Learned estimates of DFT results for known or invented materials.

[ML-r2SCAN+rVV10] monoclinic ZrSSe [P2_1/m], neutral point defect V_{Zr}, Zr-rich chemical potentials: formation energy E_f = 7.32 eV
[ML-r2SCAN] Sr5Mn8O24 [Pm-3m], neutral O vacancy, O-rich: formation energy E_f = -0.20 eV
[ML-r2SCAN] orthorhombic Mo3B4 [Immm], neutral point defect V_{B}, B-rich chemical potentials: formation energy E_f = 0.01 eV
[ML-r2SCAN+rVV10] TiZr2S6 [P-31m], neutral S vacancy, S-rich: formation energy E_f = 2.77 eV
[ML-r2SCAN] orthorhombic AgPTe [Pnma], neutral point defect V_{Ag}, Ag-rich chemical potentials: formation energy E_f = 0.13 eV
[ML-r2SCAN] monoclinic W2Ge5 [C2/m], neutral point defect V_{W}, W-rich chemical potentials: formation energy E_f = 1.25 eV
[ML-r2SCAN] orthorhombic TaCrB [Pnma], neutral point defect V_{Cr}, Cr-rich chemical potentials: formation energy E_f = 2.81 eV
[ML-r2SCAN] orthorhombic ZnMn2Si4 [Immm], neutral point defect V_{Zn}, Zn-rich chemical potentials: formation energy E_f = 0.78 eV
[ML-r2SCAN] trigonal SrYNb2GeSb [P-3m1], neutral point defect V_{Nb}, Nb-rich chemical potentials: formation energy E_f = 1.51 eV
[ML-r2SCAN+rVV10] tetragonal cadmium germanium phosphide [I-42d], neutral point defect V_{Ge}, Ge-rich chemical potentials: formation energy E_f = 2.00 eV
[ML-r2SCAN] Ag3BiSe3 [Pnma], neutral Bi vacancy, Bi-rich: formation energy E_f = 1.98 eV
[ML-r2SCAN] rhombohedral Al6BiO12 [R-3], neutral point defect V_{Al}, Al-rich chemical potentials: formation energy E_f = 11.35 eV